Q: What does ML-r2SCAN+rVV10 give for amorphous As98Ba2 oxynitride with 16% N (remark: a learned potential made the glass)?
A: The Young's modulus E is 48.2 GPa.

Q: What does ML-r²SCAN give for Ti3Ta (space group #194)?
A: The bulk modulus B is 133 GPa.

Q: What does ML-r²SCAN give for In3Ga4Si2 (space group P-62m)?
A: The shear modulus is 11.9 GPa.

Q: What does ML-r²SCAN give for the TiB2/GaSb(110) contact?
A: The interface energy per unit area is 2.10 J/m^2.

Task: estimate the ML-r²SCAN result for Ba5Ag3 (space group I4/m).
Answer: bulk modulus B 16.1 GPa

Task: estimate the ML-r²SCAN result for RhIrCa2F10 (space group #139).
Answer: hole eff. mass 9.9 m₀

Q: What does ML-r²SCAN give for the (2-10) surface of VSr2O4F (space group #2)?
A: The ionization energy is 6.41 eV.

Q: What does ML-r²SCAN give for the (001) surface of Y3Pd2 (space group #139)?
A: The WF is 3.41 eV.

Q: What does ML-r²SCAN give for the (11-20) surface of Ba2SrV2O8 (space group R3m)?
A: The surface energy per unit area is 0.69 J/m^2.

Q: What does ML-r²SCAN give for the (100) surface of TiAu3Te4 (space group #215)?
A: The WF is 4.83 eV.

Q: What does ML-r2SCAN+rVV10 with HSE06 band edges give for Ca-ended CaZrO3(010) (orthorhombic perovskite type) covered by La(111)?
A: The Schottky barrier Φn is 0.84 eV.

Task: estimate the ML-r²SCAN result for copper containing dissolved barium at 450 kelvin.
Answer: segregation free energy at grain boundaries (ΔF_seg) -2.33 eV

Q: What does ML-r2SCAN+rVV10 with HSE06 band edges give for the orthorhombic FeSe2(010)/orthorhombic Ag2GeS3(010) heterojunction?
A: The valence-band edge of FeSe2 above that of Ag2GeS3 is 0.30 eV.

Task: estimate the ML-r2SCAN+U result for the (001) surface of Bi2O2S (space group I4/mmm).
Answer: surface energy per unit area 0.55 J/m^2

Task: estimate the ML model of a learned potential result for amorphous Si30Ge11S59.
Answer: mass density 1.95 g/cm^3

Q: What does ML-r²SCAN give for amorphous As0.38Sb0.16Se0.46 (remark: a learned potential made the glass)?
A: The ε(0) is 16.7.

Q: What does ML-r2SCAN+rVV10 give for PuLiRbBr6 (space group #163)?
A: The hole eff. mass is 9.9 m₀.

Q: What does ML-r²SCAN give for the (01-1) surface of Y2BaGe2O7F2 (space group #2)?
A: The surface energy per unit area is 0.82 J/m^2.

Q: What does ML-r²SCAN give for the (001) surface of VAgSrO4 (space group #11) (from the bulk band edges)?
A: The ionization energy is 6.53 eV.

Q: What does ML-r2SCAN+U give for CuCd2F8·2H2O (space group #15) (remark: without LO-TO splitting)?
A: The highest optical phonon frequency at Γ is 3775 cm⁻¹.

Task: estimate the ML-PBEsol + spin-orbit coupling result for BaRh5 (space group P6/mmm).
Answer: resistivity ρ at 300 K 39.0 μΩ-cm

Task: estimate the ML-r²SCAN result for manganese orthosilicate (space group #148) (remark: without LO-TO splitting).
Answer: highest optical phonon frequency at Γ 956 cm⁻¹

Task: estimate the ML-r²SCAN result for the RhZr/ZrO2 interface (remark: a learned potential made the glass).
Answer: work of separation with slabs frozen at the interface geometry 3.53 J/m^2

Q: What does an ML model of a dielectric-dependent hybrid + spin-orbit coupling give for β-Al0.25In0.5Ga1.25O3/β-Al1.5Ga0.5O3 on β-Ga2O3(010) (remark: this method failed a lab check)?
A: The conduction-band edge of β-Al1.5Ga0.5O3 above that of β-Al0.25In0.5Ga1.25O3 is 1.77 eV.